# Learned estimates of DFT results for known or invented materials (not calculations)

* Li$_8$MgHg$_2$H$_{10}$Ir$_2$(231) surface [I4/m]: ML-DFT-r2SCAN work function Φ 3.11 eV
* Y15Ti5Al4C10 [Pm]: ML-DFT-r2SCAN resistivity ρ at 300 K 123 μΩ cm
* Mg$_3$ZrRh$_3$(041) surface [Cmmm]: ML-DFT-r2SCAN E$_{surf}$ 1.47 J/m^2
* amorphous SiO$_2$/HfO$_2$ interface modified by an oxide layer of 50 at.% W and 50 at.% Sm on a cation basis: ML-DFT-r2SCAN (remark: a learned potential made the glass; this method failed a lab check; the HfO2 is largely crystalline) threshold voltage shift -0.287 V